Formula; Symmetry; System; Theory; Remark; Transition level above valence band (+1/0) [eV]
PdS; P42/m, no. 84; substitutional fluorine impurity at the sulfur site; ML-hybrid DFT (HSE06); further charges may be stable; 0.79
stannite Ag2CdSnS4; -; substitutional indium impurity at the cadmium site; ML-r²SCAN+rVV10 with HSE06 band edges; further charges may be stable; 1.27